# Estimates from a network trained on simulations for known or invented materials (not first-principles results)

Formula; Space group; Theory; Remark; Result
V₂Sr₂O₇; Cmc2₁; ML-HSE06; -; ε∞ 4.32
Fe₃Sr/amorphous ZrO₂ gate stack; -; ML-r2SCAN; "a learned potential made the glass; this method failed a lab check"; gate electrode EWF 3.54 eV